Task: estimate the ML-r2SCAN with hybrid band edges result for amorphous Hf0.6Nd0.4O1.8 on SiGe (remark: a learned potential made the glass; this method failed a lab check; 4f levels left out).
Answer: conduction-band offset ΔE_c (Hf₀.₆Nd₀.₄O₁.₈ relative to SiGe) 2.2 eV

Q: What does ML-r2SCAN+rVV10 give for non-crystalline Ga₁₉Ge₂₄Te₁₉Se₃₈ (remark: a learned potential made the glass)?
A: The volumetric mass density is 4.9 g/cm^3.

Task: estimate the ML-HSE result for a Br dopant on a P site in CaMg₂P₂ (calcium magnesium phosphide) (space group P3̄m1, no. 164) (remark: further charges may be stable).
Answer: donor level (+1/0) above E_v 2.0 eV

Task: estimate the ML-r²SCAN result for Ba₂NF (space group R3m, no. 160).
Answer: average electron effective mass 0.6 mₑ

Task: estimate the ML model of a dielectric-dependent hybrid + spin-orbit coupling result for the β-AlIn₀.₅Ga₀.₅O₃–β-Al₀.₇₅Ga₁.₂₅O₃ heterointerface, strained to β-Al₀.₅In₀.₂₅Ga₁.₂₅O₃ (2̄01) (remark: this method failed a lab check).
Answer: band offset CBM(β-Al₀.₇₅Ga₁.₂₅O₃) − CBM(β-AlIn₀.₅Ga₀.₅O₃) 0.2 eV

Q: What does ML-HSE give for Y₂BaZrO₆ (yttrium barium zirconium oxide) (space group R3, no. 146)?
A: The low-frequency dielectric constant is 19.

Task: estimate the ML-r2SCAN+rVV10 result for non-crystalline Si₀.₉₄Zn₀.₀₆O₀.₉₉N₀.₆₃₃ (remark: a learned potential made the glass).
Answer: formation energy per atom -2.1 eV/atom

Task: estimate the ML-r2SCAN+rVV10 result for a neutral vacant S site in Sr₅TeS₄ (space group R3̄m, no. 166) (S-rich).
Answer: formation energy E_f 5.4 eV

Q: What does ML-r²SCAN give for RhGe on 3C-SiC(110)?
A: The interfacial energy γ is 1.9 J m-2.

Task: estimate the ML-HSE result for non-crystalline Si₁₄Te₃₄Se₅₂ (remark: a learned potential made the glass).
Answer: predicted E_g (without band tails) 1.8 eV

Task: estimate the ML-r2SCAN+rVV10 result for the (100) facet of Cr₂SnO₄ (chromium tin oxide) (space group Pnma, no. 62).
Answer: ionization potential 4.3 eV

Q: What does ML-r²SCAN give for Ge/Mo site exchange in molybdenum digermanide (MoGe₂) (space group I4/mmm, no. 139) (charge: 0)?
A: The antisite pair formation energy (nearby sites) is 4.7 eV.

Task: estimate the ML-r2SCAN+rVV10 result for Pca2₁ CoAsS(010) covered by P2₁/c La₂SiO₅(010) (remark: this method failed a lab check).
Answer: interface separation energy 0.7 J m-2

Q: What does ML-r2SCAN+rVV10 give for a neutral vacant Ga site in Ga₂Se₅ (gallium selenide) (space group C2, no. 5) (Ga-rich)?
A: The formation energy E_f is 3.1 eV.

Q: What does ML-GGA-PBEsol give for Ba₄Sc₂Cu₃Ag₃Sb₈ (space group Pmmm, no. 47)?
A: The room-temperature resistivity is 40 uOhm cm.

Q: What does ML-r²SCAN give for CaY₂TiO₆ (calcium yttrium titanium oxide) (space group R3̄, no. 148)?
A: The hole effective mass m_p* is 2.1 mₑ.